# Machine-learning estimates for real and hypothetical materials (not first-principles results)

1. Pt2SO2 (#166): ML-vdW-DF3-opt2 heat of formation -0.45 eV/atom